| Crystal | Space group | Method | E [GPa] |
|---|---|---|---|
| Fe₂Ni₆B | No. 225 | ML-r2SCAN | 179 |